A fitted model's guesses.

With ML-DFT-r2SCAN, we obtain for Zr3Ti2Ge3 (#193) an estimated Eg of 0.00 eV. With ML-r2SCAN with HSE06's shift, we obtain for amorphous Ge26.8Si4.8B2.7O62.4N3.3 (remark: a learned potential made the glass; this method failed a lab check) an estimated optical band gap Eg from the Tauc plot of 4.79 eV. Calculations on monoclinic Gd3BiO3(100) on a tetragonal Ta5Ge3(110) substrate with ML-r2SCAN+rVV10 (remark: this method failed a lab check) yield a work of separation per unit area of 2.27 J m⁻². Calculations on hexagonal Sm(0001) on a rhombohedral MoS2(0001) substrate with ML-r2SCAN+rVV10 (remark: this method failed a lab check) yield a work of separation per unit area of 1.68 J m⁻².